ML estimates for real and hypothetical materials:

ML-r2SCAN run on ordered Ti2.5Zr0.5Fe2 [C2/m] finished: resistivity ρ at 300 K = 35.9 μΩ·cm
ML-r²SCAN+rVV10 run on C38Au16F8O4S4 [P-1] finished: ΔEf = -0.09 eV per atom
an ML model of a learned potential run on Ge-Sc-O glass (cation ratio Ge:Sc = 84:16) finished: volumetric mass density = 3.35 g/cm3
ML-r2SCAN run on Y2Ca2Se5 [R-3m] (remark: without LO-TO splitting) finished: maximum zone-center phonon frequency (no LO-TO splitting) = 252 cm⁻¹
ML-r2SCAN run on SnTi2N4 [Imma], neutral vacancy on the N sublattice, N-rich limit finished: formation enthalpy = 1.02 eV
ML-r²SCAN with HSE06's shift run on S-Si-Te glass (30 at.% Si and 24 at.% Te, balance S) (remark: a learned potential made the glass; this method failed a lab check) finished: predicted E_Tauc = 1.76 eV
ML-r2SCAN run on amorphous Si56Sr34B10 oxide (remark: a learned potential made the glass) finished: ε(0) = 7.35
ML-r²SCAN+rVV10 run on Pu2NpCs2S6 [C2/m] finished: shear modulus = 18.9 GPa